Neural-network predictions for possibly hypothetical materials:

monoclinic Ca3As3N7 in P2/c by ML-DFT-r2SCAN → bulk modulus 84 GPa
orthorhombic SrPt5V2 in Immm by ML-DFT-r2SCAN → bulk modulus 149 GPa